ML estimates for materials that may not exist:

Formula; Method; Unrelaxed work of separation [J/m²]
monolayer GaTe contacted by Ta (110); ML-r²SCAN+rVV10; 1.58